Formula  Space group  Theory  Phonon free energy at 298 K [meV atom⁻¹]
Ag$_{5}$In$_{10}$Al$_{3}$  Cmmm  ML-r²SCAN  -61
W$_{5}$Ca$_{3}$K$_{2}$O$_{19}$  C2/c  ML-r²SCAN  36
GeB$_{2}$O$_{6}$H$_{4}$  C2/c  ML-r²SCAN  153
TlFeW2O8  P-3m1, no. 164  ML-r²SCAN+U  20
TiGe2Te2S2  C2/m  ML-r²SCAN+rVV10  -31
Ga$_{2}$SiO$_{5}$  P4/nmm  ML-r²SCAN  62
Mn$_{3}$Ti$_{3}$O  Fd$\bar{3}$m  ML-r²SCAN  13
Al$_{2}$MgTeSe$_{3}$  P1  ML-r²SCAN+rVV10  -17